Approximate values: calculated results with some random noise added.

Within the approximate HSE06 approximation, the binding energy (positive if they attract) (between neutral defects) for the P-N pair (PGe–NGe) in alpha-germanium takes the value about 1.31 eV.
We consider the H-Cl pair (H_i–Cl_Se) in zincblende zinc selenide (#216), for which the approximate HSE06 binding energy (positive if they attract) (between neutral defects) is about 1.87 eV.
The table lists the approximate HSE06 binding energy (positive if they attract) (between neutral defects) for Si on Hf's site next to Ti on Hf's site in HfSiO4 (I41/amd) as about 0.20 eV.
The value we adopt for the approximate HSE06 binding energy (positive if they attract) (between neutral defects) of O on S's site next to interstitial H in 2H-WS2 (P63/mmc) is 0.29 eV.
When the Ca-Ba pair (CaHf–BaHf) in monoclinic hafnium oxide (remark: the host may rearrange around Ba_Hf–Ca_Hf(0); the host may rearrange around Ba_Hf(0); the host may rearrange around Ca_Hf(0)) is treated with approximate HSE06, the binding energy (positive if they attract) (between neutral defects) is about 1.3 eV.
[approximate HSE06] The binding energy (positive if they attract) (between neutral defects) for the vacancy-Mg pair (VIn–MgZn) in IGZO (InGaZnO4) (#10, an ordered alloy) (remark: the host may rearrange around Mg_Zn–v_In(0); Mg_Zn–v_In can rearrange into a lower defect; the host may rearrange around v_In(0)) is -0.7 eV.
Checked the approximate HSE06 binding energy (positive if they attract) (between neutral defects) for the Zr-C pair (ZrAl–CO) in sapphire (alumina) and got about 3.2 eV.
Approximate HSE06 binding energy (positive if they attract) (between neutral defects) for C on S's site next to Ti on Mo's site in 2H-MoS2 (P63/mmc): about -0.23 eV.
According to approximate HSE06, the binding energy (positive if they attract) (between neutral defects) for the S-N pair (SO–NO) in beta-gallium oxide (#12) equals 0.39 eV.
Our approximate HSE06 estimate of the binding energy (positive if they attract) (between neutral defects) for the vacancy-Br pair (VCd–BrTe) in sphalerite-type cadmium telluride is 1.4 eV.
For a system consisting of F on O's site next to F on O's site in alpha-quartz SiO2 (P3221) (remark: the host may rearrange around F_O(0)), the approximate HSE06 binding energy (positive if they attract) (between neutral defects) is 3.71 eV.
